tetragonal cadmium germanium diarsenide (space group I-42d), point defect Cd<sub>As</sub> / ML-HSE06 (remark: further charges may be stable) / (1+/0) defect level above the top of the valence band 0.48 eV
orthorhombic Mg<sub>2</sub>ZnSe<sub>2</sub>S (space group Cmc2<sub>1</sub>), point defect Ni<sub>Zn</sub> / ML-HSE06 (remark: further charges may be stable) / (1+/0) defect level above the top of the valence band 0.21 eV
cubic ordered Mg<sub>0.75</sub>Hg<sub>0.25</sub>Se (space group P-43m), point defect Se<sub>i</sub> / ML-r²SCAN+rVV10 with HSE06 band edges (remark: further charges may be stable) / (1+/0) defect level above the top of the valence band 0.58 eV
rhombohedral Nd<sub>3</sub>ScO<sub>6</sub> (space group R-3), point defect Sc<sub>i</sub> / ML-r²SCAN with HSE06 band edges (remark: further charges may be stable; 4f levels left out) / (1+/0) defect level above the top of the valence band 5.08 eV
triclinic dimagnesium stannide (space group P1), point defect Nb<sub>Sn</sub> / ML-DD-RSH-CAM (remark: further charges may be stable) / (1+/0) defect level above the top of the valence band 0.01 eV
Sr5Li8Mg6Sb10 (space group P21), Sb vacancy / ML-r²SCAN+rVV10 with HSE06 band edges (remark: further charges may be stable) / (1+/0) defect level above the top of the valence band 1.03 eV
orthorhombic Cu<sub>2</sub>CdSiTe<sub>2</sub>S<sub>2</sub> (space group Fmm2), point defect Co<sub>Cu</sub> / ML-r²SCAN with HSE06 band edges (remark: further charges may be stable) / (1+/0) defect level above the top of the valence band 0.58 eV
monoclinic Ca<sub>2</sub>GaSiP (space group P2<sub>1</sub>/m), point defect v<sub>P</sub> / ML-r²SCAN+rVV10 with HSE06 band edges (remark: further charges may be stable) / (1+/0) defect level above the top of the valence band 0.34 eV